Machine-learning estimates, not calculations

Compound, Functional, Remark, W_sep [J/m2]
hexagonal MnSb(10-11)/orthorhombic Ag2O3(010) interface, estimated r2SCAN+rVV10, this method failed a lab check: work of separation, 4.28
cubic ScPt(110)/orthorhombic TiSi(210) interface, estimated r2SCAN+rVV10, -, 2.63
cubic Rb2Te(111)/rhombohedral InF3(0001) interface, estimated r2SCAN+rVV10, -, 0.51
P63/mcm Ti5Si3(10-10) on I41/a SrWO4(001), estimated r2SCAN+rVV10, this method failed a lab check: work of separation, 2.13
monoclinic HfSe3(10-1)/hexagonal GaN(11-20) interface, estimated r2SCAN+rVV10, -, 0.41
CrB-type NiB(010)/cubic YPt3(111) interface, estimated r2SCAN+rVV10, -, 2.98
orthorhombic PbBr2(001)/monoclinic ScNbO4(010) interface, estimated r2SCAN+rVV10, -, 0.37
face-centered cubic Al(110)/hexagonal Mo2GaC(10-12) interface, estimated r2SCAN+rVV10, -, 2.85
C2/m TaAs2(20-1) on Pm-3m FeCo(110), estimated r2SCAN+rVV10, -, 3.15
Td-TaIrTe4(001)/trigonal Ti2O(10-10) interface, estimated r2SCAN+rVV10, -, 1.84
Ce(111) on Sn-ended Ti2SnC(0001) (211 MAX structure), estimated r2SCAN+rVV10, "this method has passed no lab check, and failed one on pairs that react", 2.82
tetragonal InGaP2(100) [zincblende (110)]/β-Li3Sb(110) interface, estimated r2SCAN+rVV10, -, 0.91
Fm-3m Yb(111) on Fd-3m Bi2Ir2O7(111), estimated r2SCAN+rVV10, -, 3.88
hexagonal LiO(11-20)/palmierite-type Sr3V2O8(01-12) interface, estimated r2SCAN+rVV10, -, 1.21
Pd2Si(10−11) with a Pt(001) overlayer, estimated r2SCAN+rVV10, "this method has passed no lab check, and failed one on pairs that react", 3.73
cubic FeNi3(110)/L12 Ni3Si(110) interface, estimated r2SCAN+rVV10, -, 6.05
hexagonal Zr5Si3(0001)/rhombohedral Ti5Al2C3(0001) interface, estimated r2SCAN+rVV10, -, 3.95
P63/mmc Ti3Al(0001) on Pm-3m Ti3AlC(111), estimated r2SCAN+rVV10, -, 5.62
rhombohedral Sb(0001)/tetragonal WSi2(101) interface, estimated r2SCAN+rVV10, -, 0.93
orthorhombic ZrGe2(010)/rhombohedral CdCN2(01-12) interface, estimated r2SCAN+rVV10, this method failed a lab check: work of separation, 1.4
hexagonal VP(10-10)/cubic ZnSe2(100) interface, estimated r2SCAN+rVV10, this method failed a lab check: work of separation, 1.45
rhombohedral Pt2Te3(0001)/full-Heusler Co2FeSi(110) interface, estimated r2SCAN+rVV10, -, 1.32
AgMg(110) on TiSi2(010) (C49 structure), estimated r2SCAN+rVV10, "this method has passed no lab check, and failed one on pairs that react", 2.07
monoclinic Ta2Se3(10-1)/triclinic HfZrO4(101) [baddeleyite (-101)] interface, estimated r2SCAN+rVV10, this method failed a lab check: work of separation, 0.74